Zr3AlC (space group Cmcm, no. 63) was studied in ML-r²SCAN, where its Fermi-level density of states equals 0.610 per eV per atom. Mn2Fe2CoCuSi6 (space group Pnma, no. 62) was studied in ML-r²SCAN, where its Fermi-level density of states equals 0.266 per eV per atom. plutonium disulfide (space group P4/nmm, no. 129) was studied in ML-r2SCAN+rVV10, where its Fermi-level density of states equals 0.523 per eV per atom. Within ML-r²SCAN, Ti6Al2P (space group P-62m, no. 189) is found to have a Fermi-level density of states of 0.698 per eV per atom. ordered BaGa0.5Al1.5 (space group P63/mmc, no. 194) was studied in ML-r²SCAN, where its Fermi-level density of states equals 0.430 per eV per atom. Within ML-r²SCAN, MoCu6Zn (space group P4/mmm, no. 123) is found to have a Fermi-level density of states of 0.443 per eV per atom. Within ML-r²SCAN, ZnHfMo14 (space group Cmmm, no. 65) is found to have a Fermi-level density of states of 0.507 per eV per atom. Sc6Ac2BiSe3 (space group C2/m) was studied in ML-r²SCAN, where its Fermi-level density of states equals 0.665 per eV per atom.